β-In$_{0.5}$Ga$_{1.5}$O$_3$–β-Al$_{1.25}$Ga$_{0.75}$O$_3$ heterointerface (substrate: β-Ga$_2$O$_3$(010)); an ML model of a dielectric-dependent hybrid + SOC (remark: this method failed a lab check); electron barrier from the first layer into the second layer 1.78 eV
Sr$_{0.5}$Pb$_{0.5}$HfO$_3$–KTaO$_3$ heterointerface (substrate: K$_{0.5}$Na$_{0.5}$TaO$_3$(001)); an ML model of a dielectric-dependent hybrid + SOC (remark: this method failed a lab check); electron barrier from the first layer into the second layer -1.09 eV
β-Al$_{1.25}$In$_{0.25}$Ga$_{0.5}$O$_3$–β-AlIn$_{0.25}$Ga$_{0.75}$O$_3$ heterointerface (substrate: β-Ga$_2$O$_3$(001)); an ML model of a dielectric-dependent hybrid + SOC (remark: this method failed a lab check); electron barrier from the first layer into the second layer -0.12 eV
K$_{0.5}$Ag$_{0.5}$TaO$_3$–BiGaO$_3$ heterointerface (substrate: K$_{0.5}$Ag$_{0.5}$TaO$_3$(001)); an ML model of a dielectric-dependent hybrid + SOC (remark: this method failed a lab check); electron barrier from the first layer into the second layer 0.28 eV
β-AlIn$_{0.25}$Ga$_{0.75}$O$_3$–β-AlIn$_{0.5}$Ga$_{0.5}$O$_3$ heterointerface (substrate: β-In$_{0.25}$Ga$_{1.75}$O$_3$(010)); an ML model of a dielectric-dependent hybrid + SOC (remark: this method failed a lab check); electron barrier from the first layer into the second layer -0.51 eV
K0.5Na0.5TaO3/BiScO3 on PrScO3(001); an ML model of a dielectric-dependent hybrid + SOC (remark: this method failed a lab check); electron barrier from the first layer into the second layer 0.47 eV
PbZrO$_3$–LaSc$_{0.75}$Lu$_{0.25}$O$_3$ heterointerface (substrate: AgTaO$_3$(001)); an ML model of a dielectric-dependent hybrid + SOC (remark: this method failed a lab check); electron barrier from the first layer into the second layer 2.40 eV
interface of YScO3 with BiAl0.25Sc0.75O3, strained to PrScO3 (001); an ML model of a dielectric-dependent hybrid + SOC (remark: this method failed a lab check); electron barrier from the first layer into the second layer -2.24 eV
Sr0.5Pb0.5Zr0.5Hf0.5O3/CaZr0.75Sn0.25O3 on LaScO3(001); an ML model of a dielectric-dependent hybrid + SOC (remark: this method failed a lab check); electron barrier from the first layer into the second layer 0.84 eV
Ba0.5Sr0.5Zr0.25Hf0.75O3/SrHfO3 on KTa0.75Nb0.25O3(001); an ML model of a dielectric-dependent hybrid + SOC (remark: this method failed a lab check); electron barrier from the first layer into the second layer 0.51 eV
β-Al$_{0.75}$In$_{0.25}$GaO$_3$–β-Al$_{0.75}$Ga$_{1.25}$O$_3$ heterointerface (substrate: β-AlGaO$_3$($\bar{2}$01)); an ML model of a dielectric-dependent hybrid + SOC (remark: this method failed a lab check); electron barrier from the first layer into the second layer 0.12 eV
β-Al$_{1.5}$In$_{0.5}$O$_3$–β-Al$_{1.25}$In$_{0.25}$Ga$_{0.5}$O$_3$ heterointerface (substrate: β-Ga$_2$O$_3$(010)); an ML model of a dielectric-dependent hybrid + SOC (remark: this method failed a lab check); electron barrier from the first layer into the second layer -0.06 eV
β-Ga$_2$O$_3$–β-Al$_{1.25}$Ga$_{0.75}$O$_3$ heterointerface (substrate: β-Ga$_2$O$_3$($\bar{2}$01)); an ML model of a dielectric-dependent hybrid + SOC (remark: this method failed a lab check); electron barrier from the first layer into the second layer 1.03 eV
β-Al1.5In0.25Ga0.25O3/β-Al0.75In0.5Ga0.75O3 on β-Ga2O3(001); an ML model of a dielectric-dependent hybrid + SOC (remark: this method failed a lab check); electron barrier from the first layer into the second layer -0.81 eV
AgSbO$_3$–SrZr$_{0.5}$Hf$_{0.5}$O$_3$ heterointerface (substrate: SrTiO$_3$(001)); an ML model of a dielectric-dependent hybrid + SOC (remark: this method failed a lab check); electron barrier from the first layer into the second layer 3.95 eV
BaSn$_{0.5}$Ge$_{0.5}$O$_3$–LaScO$_3$ heterointerface (substrate: CaZrO$_3$(001)); an ML model of a dielectric-dependent hybrid + SOC (remark: this method failed a lab check); electron barrier from the first layer into the second layer 3.95 eV
Sr$_{0.5}$Pb$_{0.5}$TiO$_3$–LaAlO$_3$ heterointerface (substrate: SrTiO$_3$(001)); an ML model of a dielectric-dependent hybrid + SOC (remark: this method failed a lab check); electron barrier from the first layer into the second layer 1.79 eV
NaTaO$_3$–LaScO$_3$ heterointerface (substrate: SrZr$_{0.25}$Hf$_{0.75}$O$_3$(001)); an ML model of a dielectric-dependent hybrid + SOC (remark: this method failed a lab check); electron barrier from the first layer into the second layer 2.17 eV
LaInO$_3$–Sr$_{0.5}$Ca$_{0.5}$ZrO$_3$ heterointerface (substrate: BaZr$_{0.5}$Ti$_{0.5}$O$_3$(001)); an ML model of a dielectric-dependent hybrid + SOC (remark: this method failed a lab check); electron barrier from the first layer into the second layer 0.46 eV
β-Al$_{0.25}$In$_{0.25}$Ga$_{1.5}$O$_3$–β-Al$_{1.5}$In$_{0.25}$Ga$_{0.25}$O$_3$ heterointerface (substrate: β-Al$_{1.25}$In$_{0.25}$Ga$_{0.5}$O$_3$(001)); an ML model of a dielectric-dependent hybrid + SOC (remark: this method failed a lab check); electron barrier from the first layer into the second layer 0.89 eV
PbHf$_{0.5}$Sn$_{0.5}$O$_3$–PbHfO$_3$ heterointerface (substrate: LaScO$_3$(001)); an ML model of a dielectric-dependent hybrid + SOC (remark: this method failed a lab check); electron barrier from the first layer into the second layer 0.18 eV
β-Al0.5In0.25Ga1.25O3/β-Al0.75In0.25GaO3 on β-Al1.5Ga0.5O3(−201); an ML model of a dielectric-dependent hybrid + SOC (remark: this method failed a lab check); electron barrier from the first layer into the second layer 0.28 eV
KNbO$_3$–PbTiO$_3$ heterointerface (substrate: La$_{0.5}$Bi$_{0.5}$GaO$_3$(001)); an ML model of a dielectric-dependent hybrid + SOC (remark: this method failed a lab check); electron barrier from the first layer into the second layer 0.58 eV
β-Al1.5Ga0.5O3/β-Al1.25In0.25Ga0.5O3 on β-Ga2O3(010); an ML model of a dielectric-dependent hybrid + SOC (remark: this method failed a lab check); electron barrier from the first layer into the second layer -0.72 eV